Calculated results with some random noise added

According to approximate HSE06, a Be atom occupying an Al site in wurtzite AlN has an energy of the 0/-1 transition above the valence band top of 0.86 eV.

At the approximate HSE06 level, the C_Si-C_Si pair in beta-Si3N4 (P63/m) shows a ε(0/-2) referenced to the valence band edge of 2.72 eV.